Estimates, from a fitted model

Each compound, then its ML-estimated Debye temperature [kelvin]
Hf4PNi | 281
Al0.8Co6.32Nb0.528Rh0.352 (Pm-3m) | 429
Zr3AlCO | 483
Zn13Au | 286
CeGa5Ni (P4/mmm) | 324
Cd3Bi1.99S0.01 | 112
AsIrAl4Ge2 | 351
Tm4PtSn | 205
Cd2I7N2 | 108
LiAsCo | 316
LaP2Rh3 | 354
CeIrGa4Ge2 | 279
BaCu4 | 214
Cr0.15Fe0.85Te | 187
Ba2Co3As2Se2 | 260
Pb0.98Ba0.02S | 191